Estimates, from a fitted model

# ML-estimated Poisson's ratio; ML-estimated Debye temperature [K]
Ga₂BaSm₂O₇: 0.27, 451
Ge₂H₂O: 0.24, 257
cubic Fe₅Y₃S₁₂ (space group #230): 0.29, 337
Ga₂Mg₃Si₃O₁₂: 0.29, 696
cubic Si₃H₂C₂O₃ (space group #225): 0.21, 518